Machine-learning estimates, not calculations

We ran surrogate r2SCAN+rVV10 on TiW(100) [bcc (100)] deposited on TiN(100) and found that its work of separation is 2.4 J/m².
We ran surrogate r2SCAN+rVV10 on P213 CoSi(111) on R-3m Ti5Al2C3(0001) and found that its work of separation is 5 J/m².